1. monolayer antimonene on Ni(111): ML-r2SCAN+rVV10 work of adhesion W$_{adh}$ for rigid separation 1.63 J m-2
2. FeRuSc$_4$ in C2/m: ML-r2SCAN formation enthalpy -0.22 eV per atom